{"compound": "Pr5UP6", "space_group": "C2/m", "method": "ML-r2SCAN+rVV10", "bulk modulus [GPa]": 85}
{"compound": "tetragonal Zr4Sb4C3N4", "space_group": "P4mm, #99", "method": "ML-DFT-PBEsol", "bulk modulus [GPa]": 73}